triclinic lutetium borate (LuBO3) in P-1, no. 2 / ML-r²SCAN+U+rVV10 / modulus of elasticity in tension 169 GPa